formula; space group; case; theory; remark; E(0/-1) - E_VBM [eV]
Na3BN2; P21/c; point defect B_N; ML-DD-RSH-CAM; further charges may be stable; 3.35